# Learned estimates of DFT results for known or invented materials (not simulated directly)

compound, space group, system, functional, remark, result
CaMg8N6, P63/mcm, (10-10) face, ML-r²SCAN, -, tensile surface stress averaged over directions 0.72 N/m
ZrRu2SiB, I4mm, -, ML-r²SCAN, -, elastic constant (C33) 349 GPa
non-crystalline 64In2O3-36B2O3 (mol%), -, -, ML-r²SCAN+rVV10, a learned potential made the glass, mean bond length 1.991 Å
K2LiCsOCl2, P3, -, ML-r²SCAN+rVV10 shifted to the HSE06 gap, -, predicted onset above band gap 0.199 eV
Mo2Fe6Zn6Sr9S9O16, P-1, -, ML-r²SCAN, -, largest spin moment within a sphere 3.26 μB
HfAg3KTe4, P-43m, -, ML-DD-r²SCANH with spin-orbit coupling, -, excess of the least direct gap over the band gap by DD-r2SCANH 0.369 eV
Cd4Te3S, Pmn21, -, ML-r²SCAN and r²SCAN+rVV10, -, electronic polarisability 40.8 Å³ per formula unit
cesium arsenate, Pnma, -, ML-r²SCAN, -, vibrational free energy (1000 K) -396 meV/atom
Ca3MgAl8, R3m, -, ML-r²SCAN, -, states at Fermi level 0.467 per eV per atom
Zn2K4As2ICl, P21212, -, ML-r²SCAN shifted to the HSE06 gap, -, refractive index at 589 nm (along c) 2.44
CuZn(110) on Li2O(110) (antifluorite structure), -, -, ML-r²SCAN+rVV10, this method failed a lab check, work of adhesion (at most twice the metal's surface energy) 1.03 J/m²
Cu4W5Co, C2/m, -, ML-r²SCAN, -, sunlight absorbed by an opaque piece 37.1 %
Bi2SrO4, C2/m, -, ML-r²SCAN+rVV10 and r²SCAN, -, hole polaron binding 229 meV
AlCaSiF, Pc, -, ML-r²SCAN, -, elastic constant (C13) 36 GPa
Ga2MgSr2P4, C2/m, -, ML-r²SCAN with spin–orbit coupling, -, valence spin splitting coefficient α 0.0000 eV Å
Zn3Ag9Ba, C2/m, -, ML-r²SCAN, -, longitudinal sound speed 3.47 km/s